Estimates, from a fitted model

Columns: ML-estimated thermal conductivity [W/m·K]; ML-estimated bulk modulus [gigapascals]; ML-estimated enthalpy of formation from the elements [eV/atom]
Lu2ErN3 | 7.0 190 -2.00
K$_3$Rb$_4$Ce$_3$Co$_2$Se$_{10}$ | 0.85 24 -1.52
KAg$_5$Te$_3$ | 0.210 36 -0.33
AgScSeO | 1.48 80 -1.98
BeZn$_3$O$_4$ | 14.6 160 -2.11
NiGe(OH)$_6$ | 2.38 71 -1.28
ordered K$_{0.5}$Li$_{0.5}$Y$_2$AsS$_5$ | 1.13 49 -1.61
CsNa12ReSi3O16 | 1.83 55 -2.31